These calculated values have been blurred a little, so none is exact

{"formula": "monoclinic HfO2", "case": "Lu_Hf-Sr_Hf pair", "xc": "approximate HSE06", "equilibrium binding energy at the conduction band's bottom [eV]": -0.23}